Machine-learning estimates, not calculations

surrogate HSE06 run on zinc-blende GaAs [F-43m], Si on As's site next to interstitial Ni finished: complex binding energy for Fermi energy at mid-gap (positive if bound) = 0.22 eV
surrogate HSE06 run on B4 zinc monoxide, rhenium on the zinc site neighboring an oxygen monovacancy finished: complex binding energy for Re_Zn^{2+} + V_O^{0} -> (Re_Zn-V_O)^{2+} (positive if bound) = 0.1 eV
estimated HSE06 run on beta-gallium sesquioxide, chlorine on the oxygen site neighboring yttrium on the gallium site finished: complex binding energy for Cl_O^{+} + Y_Ga^{0} -> (Cl_O-Y_Ga)^{+} (positive if bound) = -0.15 eV
estimated HSE06 run on monoclinic zirconium(IV) oxide, beryllium on the zirconium site neighboring hydrogen at an interstitial site finished: complex binding energy for Fermi level at the host's own trapped hole's level (positive if bound) = 0.48 eV
estimated HSE06 run on diamond-cubic germanium, lithium at an interstitial site neighboring oxygen at an interstitial site finished: complex binding energy for neutral defects (positive if bound) = 0.38 eV
estimated HSE06 run on alpha-aluminum(III) oxide [R-3c, #167], calcium on the aluminum site neighboring tin on the aluminum site finished: complex binding energy for neutral defects (positive if bound) = 5.57 eV
ML-HSE06 run on HfO2 [Pca21], Ca on Hf's site next to La on Hf's site finished: complex binding energy for Ca_Hf^{2-} + La_Hf^{-} -> (Ca_Hf-La_Hf)^{3-} (positive if bound) = -0.24 eV
estimated HSE06 run on ordered Hf0.5Zr0.5O2 [Pc, #7], tantalum on the hafnium site neighboring sodium at an interstitial site, ordered alloy finished: complex binding energy for Fermi energy at the conduction band edge (positive if bound) = 0.77 eV
ML-predicted HSE06 run on 4H-carborundum, chlorine at an interstitial site neighboring nitrogen at an interstitial site finished: complex binding energy for Cl_i^{+} + N_i^{-} -> (Cl_i-N_i)^{0} (positive if bound) = 2.22 eV
estimated HSE06 run on 2H-MoS2 [P63/mmc], As on Mo's site next to Ca on Mo's site finished: complex binding energy for Fermi energy at the conduction band edge (positive if bound) = -0.44 eV
ML-HSE06 run on cubic scandium sesquioxide [Ia-3, #206], sulfur on the oxygen site neighboring hydrogen at an interstitial site finished: complex binding energy for neutral defects (positive if bound) = 0.5 eV
ML-HSE06 run on zinc-blende Si0.5Ge0.5 [F-43m, #216], carbon on the silicon site neighboring chromium at an interstitial site, ordered alloy finished: complex binding energy for Fermi energy at mid-gap (positive if bound) = 0.26 eV
surrogate HSE06 run on hexagonal gallium mononitride, chlorine on the nitrogen site neighboring interstitial nitrogen finished: complex binding energy for Cl_N^{2+} + N_i^{+} -> (Cl_N-N_i)^{3+} (positive if bound) = -2.45 eV
ML-estimated HSE06 run on CaF2 (calcium difluoride) [Fm-3m, #225], oxygen on the fluorine site neighboring a fluorine monovacancy finished: complex binding energy for Fermi energy at the conduction band edge (positive if bound) = -0.55 eV
ML-predicted HSE06 run on rutile titanium(IV) oxide [P42/mnm, #136], carbon on the oxygen site neighboring a titanium monovacancy finished: complex binding energy for C_O^{6+} + V_Ti^{0} -> (C_O-V_Ti)^{6+} (positive if bound) = 1.96 eV
ML-HSE06 run on wurtzite AlN [P63mc], Fe on Al's site next to Ga on Al's site finished: complex binding energy for neutral defects (positive if bound) = -0.02 eV
surrogate HSE06 run on h-BN [P63/mmc], Ta on B's site next to a vacancy of B finished: complex binding energy for Ta_B^{2+} + V_B^{-} -> (Ta_B-V_B)^{+} (positive if bound) = 4.12 eV
surrogate HSE06 run on diamond cubic elemental silicon, carbon at an interstitial site neighboring interstitial silicon finished: complex binding energy for C_i^{0} + Si_i^{0} -> (C_i-Si_i)^{0} (positive if bound) = 3.27 eV
surrogate HSE06 run on sinoite (disilicon dinitride oxide), arsenic on the silicon site neighboring sodium at an interstitial site finished: complex binding energy for As_Si^{-} + Na_i^{+} -> (As_Si-Na_i)^{0} (positive if bound) = 1.46 eV
surrogate HSE06 run on zinc-blende ZnSe, calcium on the zinc site neighboring lanthanum on the zinc site finished: complex binding energy for Fermi energy at the valence band edge (positive if bound) = 0.01 eV